Machine-learning estimates, not calculations

formula; theory; remark; work of separation [J/m²]
orthorhombic Y3TaO7(010) on an orthorhombic Sr3GeO(010) substrate; estimated r²SCAN+rVV10; -; 1.57
C15 YPt2(110) on a cubic Xe(111) substrate; estimated r²SCAN+rVV10; this method failed a lab check: work of separation; 0.29
Cmcm Hf3AlN(001) on Pm-3m ScPt(110); estimated r²SCAN+rVV10; -; 2.85
hexagonal Pt2Ge(10-10) on a cubic PbTiO3(110) substrate; estimated r²SCAN+rVV10; this method failed a lab check: work of separation; 1.2
P3121 GeO2(10-11) on Pnma GeSe(100); estimated r²SCAN+rVV10; -; 1
hexagonal Ru(0001) on a CsCl-type TmTl(111) substrate; estimated r²SCAN+rVV10; -; 3.15
Cmcm LaRh(001) on I41/a CaZnF4(001); estimated r²SCAN+rVV10; this method failed a lab check: work of separation; 1.56
cubic LaSb(100) on a cubic CaTe(100) substrate; estimated r²SCAN+rVV10; this method failed a lab check: work of separation; 1.01